Machine-learning estimates, not calculations

With surrogate DFT-HSE06, we obtain for a Cu_i-Zr_In pair in bixbyite In2O3 a binding energy of the complex for (Zr_In-Cu_i) (q = +3) formed from Zr_In (q = +1) + Cu_i (q = +2) (positive = bound) of -0.69 eV.

Calculations on Sc on Ga's site next to interstitial Cu in wurtzite GaN (P63mc) with surrogate DFT-HSE06 yield a binding energy of the complex for (Sc_Ga-Cu_i) (q = -1) formed from Sc_Ga (q = 0) + Cu_i (q = -1) (positive = bound) of 0.45 eV.

With estimated DFT-HSE06, we obtain for a Se_N-C_B pair in BN (F-43m, No. 216) a binding energy of the complex for (C_B-Se_N) (q = +2) formed from C_B (q = +1) + Se_N (q = +1) (positive = bound) of -0.78 eV.

With ML-predicted DFT-HSE06, we obtain for a v_C-P_Si pair in 4H-CSi a binding energy of the complex for (P_Si-v_C) (q = -1) formed from P_Si (q = +1) + v_C (q = -2) (positive = bound) of 2.44 eV.